# Learned estimates of DFT results for real and hypothetical materials

Formula & Space group & Case & Theory & Remark & ε(0/-) − E$_v$ [eV] \\
\hline
Sn$_3$PdF$_8$ & Immm & Ga at the Sn position & ML-r²SCAN with HSE06 band edges & further charges may be stable & 1.3 \\
Cu$_2$CdGeTe$_4$ & I$\bar{4}$2m & N at the Te position & ML-r²SCAN+rVV10 with HSE06 band edges & further charges may be stable & 0.0 \\